Surrogate-model predictions

| crystal | functional | remark | result |
|---|---|---|---|
| Zr2InN(10-10)/SnS2(0001) interface | ML-r²SCAN+rVV10 | this method failed a lab check: work of separation | work of interfacial separation 1.62 J/m2 |
| YbSi2(11-20)/TmAu(100) interface | ML-r²SCAN+rVV10 | - | work of interfacial separation 2.49 J/m2 |
| LuS(100)/ferroelectric orthorhombic HfO2(100) interface | ML-r²SCAN+rVV10 | this method failed a lab check: work of separation | work of interfacial separation 1.33 J/m2 |
| Tc(10-11)/Nb(100) interface | ML-r²SCAN+rVV10 | - | work of interfacial separation 4.89 J/m2 |
| cubic NbN(100)/Ta2Ni(101) interface | ML-r²SCAN+rVV10 | - | work of interfacial separation 3.86 J/m2 |
| PrB6(111)/Ni3B(010) interface | ML-r²SCAN+rVV10 | - | work of interfacial separation 3.58 J/m2 |
| RuAl(110) deposited on OsB2(110) | ML-r²SCAN+rVV10 | this method has passed no lab check, and failed one on pairs that react | work of separation (WoS) 4.34 J/m2 |
| ScSe(100)/WN(0001) interface | ML-r²SCAN+rVV10 | - | work of interfacial separation 4.02 J/m2 |
| Nb5Ge3(101)/NaMgF3(010) interface | ML-r²SCAN+rVV10 | this method failed a lab check: work of separation | work of interfacial separation 1.02 J/m2 |
| Tc(0001)/Ba2ZnSb2(011) interface | ML-r²SCAN+rVV10 | this method failed a lab check: work of separation | work of interfacial separation 1.85 J/m2 |
| P63/mmc Pt2Si3(10-10) on Fdd2 Y3Ge5(001) | ML-r²SCAN+rVV10 | - | work of interfacial separation 1.79 J/m2 |
| TbMg(100)/TmN(100) interface | ML-r²SCAN+rVV10 | this method failed a lab check: work of separation | work of interfacial separation 2.09 J/m2 |
| ZrS2(0001)/ZnCl2(100) interface | ML-r²SCAN+rVV10 | - | work of interfacial separation 0.35 J/m2 |
| In(110)/TiC(100) interface | ML-r²SCAN+rVV10 | - | work of interfacial separation 1.61 J/m2 |
| Pt(111)/IrSi(011) interface | ML-r²SCAN+rVV10 | - | work of interfacial separation 3.53 J/m2 |
| PtSn2(110)/CaBr2(100) interface | ML-r²SCAN+rVV10 | this method failed a lab check: work of separation | work of interfacial separation 0.23 J/m2 |
| P42/mnm IrO2(101) on P-3m1 Sc2C(0001) | ML-r²SCAN+rVV10 | - | work of interfacial separation 5.29 J/m2 |
| Mo(100)/BaAgSb(0001) interface | ML-r²SCAN+rVV10 | this method failed a lab check: work of separation | work of interfacial separation 1.17 J/m2 |
| Pnma IrGe(001) on Pm-3m CsPbF3(100) | ML-r²SCAN+rVV10 | this method failed a lab check: work of separation | work of interfacial separation 0.7 J/m2 |
| BeS(110)/K2PtCl6(110) interface | ML-r²SCAN+rVV10 | - | work of interfacial separation 0.37 J/m2 |
| NiSb2(010)/Na2PtO2(010) interface | ML-r²SCAN+rVV10 | this method failed a lab check: work of separation | work of interfacial separation 0.84 J/m2 |
| Co2FeAl(111)/TaB2(0001) interface | ML-r²SCAN+rVV10 | - | work of interfacial separation 4.83 J/m2 |
| B(10-11)/GeSb2Te4(0001) interface | ML-r²SCAN+rVV10 | - | work of interfacial separation 1.84 J/m2 |
| Cr3C2(101)/rhombohedral CuAlO2(11-20) interface | ML-r²SCAN+rVV10 | this method failed a lab check: work of separation | work of interfacial separation 1.88 J/m2 |
| TiB(101)/monoclinic BiVO4(110) interface | ML-r²SCAN+rVV10 | this method failed a lab check: work of separation | work of interfacial separation 3.66 J/m2 |
| BiPO4(10-10)/LaVO4(001) interface | ML-r²SCAN+rVV10 | - | work of interfacial separation 1.14 J/m2 |
| Cu2CdSnTe4(001)/Ba5Sb4(201) interface | ML-r²SCAN+rVV10 | - | work of interfacial separation 0.96 J/m2 |
| Na3Sb(10-10)/6H SiC(0001)B interface | ML-r²SCAN+rVV10 | - | work of interfacial separation 1.47 J/m2 |
| Cu2SiSe3(010)/NaYS2(10-14) interface | ML-r²SCAN+rVV10 | - | work of interfacial separation 0.64 J/m2 |
| BaNbO3(110)/MoO3(100) interface | ML-r²SCAN+rVV10 | this method failed a lab check: work of separation | work of interfacial separation 1.92 J/m2 |
| P63/mmc PdTe(0001) on Pnma TlAgTe(001) | ML-r²SCAN+rVV10 | this method failed a lab check: work of separation | work of interfacial separation 1.07 J/m2 |
| WB2(0001)/Cu2O(111) interface | ML-r²SCAN+rVV10 | this method failed a lab check: work of separation | work of interfacial separation 3.76 J/m2 |